Ge/Si0.5Ge0.5 on Ge0.875Sn0.125(001) was studied in ML-HSE06 + spin-orbit coupling (remark: this method failed a lab check), where its valence band offset of Ge with respect to Si0.5Ge0.5 equals 0.2 eV. Within ML-HSE06 + spin-orbit coupling, In0.3125Al0.6875As0.375P0.625/Al0.875Ga0.125As on Ge(110) (remark: this method failed a lab check) is found to have a valence band offset of In0.3125Al0.6875As0.375P0.625 with respect to Al0.875Ga0.125As of -0.1 eV. Within ML-HSE06 + spin-orbit coupling, the junction between Ga0.25Al0.75P and Ga0.75In0.25P, (001) orientation, at the in-plane lattice constant of GaAs (remark: this method failed a lab check) is found to have a valence band offset of Al0.75Ga0.25P with respect to In0.25Ga0.75P of -0.4 eV. Within ML-HSE06 + spin-orbit coupling, the junction between Hg0.25Cd0.75Se0.0625Te0.9375 and MgTe0.6875Se0.3125, (001) orientation, at the in-plane lattice constant of CdTe (remark: this method failed a lab check) is found to have a valence band offset of Hg0.25Cd0.75Se0.0625Te0.9375 with respect to MgSe0.3125Te0.6875 of 0.8 eV. the junction between CdS0.4375Se0.3125Te0.25 and MgTe0.1875Se0.8125, (001) orientation, at the in-plane lattice constant of AlSb was studied in ML-HSE06 + spin-orbit coupling (remark: this method failed a lab check), where its valence band offset of CdS0.4375Se0.3125Te0.25 with respect to MgSe0.8125Te0.1875 equals 0.5 eV. GaAs0.1875Sb0.8125/Hg0.625Cd0.375S0.25Se0.75 on GaSb(001) was studied in ML-HSE06 + spin-orbit coupling (remark: this method failed a lab check), where its valence band offset of GaAs0.1875Sb0.8125 with respect to Hg0.625Cd0.375S0.25Se0.75 equals 0.9 eV. Hg0.3125Cd0.6875S0.875Se0.125/Si0.71875Ge0.28125 on Ge(110) was studied in ML-HSE06 + spin-orbit coupling (remark: this method failed a lab check), where its valence band offset of Hg0.3125Cd0.6875S0.875Se0.125 with respect to Si0.71875Ge0.28125 equals -0.9 eV. Within ML-HSE06 + spin-orbit coupling, the junction between Al0.375Ga0.625As0.625P0.375 and Al0.75Ga0.25As0.5P0.5, (110) orientation, at the in-plane lattice constant of GaAs (remark: this method failed a lab check) is found to have a valence band offset of Al0.375Ga0.625As0.625P0.375 with respect to Al0.75Ga0.25As0.5P0.5 of 0.3 eV. Within ML-HSE06 + spin-orbit coupling, the junction between Hg0.1875Mg0.8125Se0.1875Te0.8125 and Mg0.3125Cd0.6875Te, (001) orientation, at the in-plane lattice constant of CdTe (remark: this method failed a lab check) is found to have a valence band offset of Hg0.1875Mg0.8125Se0.1875Te0.8125 with respect to Cd0.6875Mg0.3125Te of -0.2 eV. the junction between In0.5625Al0.25Ga0.1875As and Ga0.1875Al0.8125Sb, (001) orientation, at the in-plane lattice constant of GaSb was studied in ML-HSE06 + spin-orbit coupling (remark: this method failed a lab check), where its valence band offset of In0.5625Al0.25Ga0.1875As with respect to Al0.8125Ga0.1875Sb equals -0.3 eV. Within ML-HSE06 + spin-orbit coupling, the junction between Si and Ga0.3125In0.6875P, (001) orientation, at the in-plane lattice constant of GaAs (remark: this method failed a lab check) is found to have a valence band offset of Si with respect to In0.6875Ga0.3125P of 0.2 eV. Within ML-HSE06 + spin-orbit coupling, Si0.125Ge0.875/In0.375Al0.375Ga0.25P on Al0.25Ga0.75As(001) (remark: this method failed a lab check) is found to have a valence band offset of Si0.125Ge0.875 with respect to In0.375Al0.375Ga0.25P of 1.1 eV.